Estimates, from a fitted model

Subject: Cs2LiTmCl6 ML-estimated volume per atom V₀
Hi, the value is 28.5 Å³.